Surrogate-model predictions

| Compound | Method | Remark | Ideal work of separation [J m⁻²] |
|---|---|---|---|
| cubic Au (111)/rhombohedral RbLaSe2 (10-14) | ML-r2SCAN+rVV10 | this method failed a lab check: work of separation | 0.8 |
| P4/mbm Ta3B2(110) on P-62m Pd2Si(10-10) | ML-r2SCAN+rVV10 | - | 4.35 |
| cubic Nb3Pt (100)/cubic ThRh3 (100) | ML-r2SCAN+rVV10 | - | 5.64 |
| hexagonal VB2 (10-12)/cubic PbS (100) | ML-r2SCAN+rVV10 | this method failed a lab check: work of separation | 2.43 |